Estimates, from a fitted model

Columns: ML-estimated band gap [eV]; ML-estimated hardness [HV]; ML-estimated Debye temperature [kelvins]
Rb0.1K0.9F | 10.24 34 311
Pm-3m Mg1.8Ca1.2SbN | 1.10 574 432
CsHgInSe3 | 2.17 100 131
HgK2Se2 | 2.38 65 153
RbS4SiYb | 2.35 260 219
LiIn0.6Co0.4F4 | 4.07 240 393
Al2O18S4Si2Sr3 | 6.89 596 454
B4InN5 | 4.04 1900 818
CuBi0.56Sb0.44S2 | 1.14 220 242
DyKO2 | 5.75 400 395
Bi4NaO12Ta3 | 3.41 604 312
Ca2In2Se5 (Pbca, orthorhombic) | 2.12 220 207
Br9S4Ta2Tl5 (Immm, orthorhombic) | 1.97 69 117
Ge0.17Sn0.83Sb2O4 | 2.84 400 276
YGa3S1.5Se4.5 | 2.34 370 242
Ba2In0.95Yb0.05SbSe5 | 1.93 210 192
ErSr2NbO6 | 3.89 786 445
Ga1.54Cu0.46S2.8 | 2.44 450 321
BiI0.12Br0.88 | 0.29 62 108
RbCu | 2.09 54 119
Rb2S6TeW | 2.00 120 167
Ca9MgO21W3Zn2 | 3.86 721 444
Br2KO3Sr2Tm | 5.20 220 255
Ca2MoO6Zn | 2.73 750 467
Zn0.25Cd0.75Se | 1.84 110 200
In3IrO7 | 1.13 1000 416
BeGe0.97Si0.03P2 | 1.82 1200 553
Hf0.87Ti1.13O4 | 3.50 900 529
BeCr2Se4 | 1.20 430 306
KAuSe1.3S0.7 | 1.51 90 149
Gd0.8La0.2CoO3 (R-3c, rhombohedral) | 1.35 1200 477
Ca2MnPr0.05Al0.95O5 | 2.04 900 543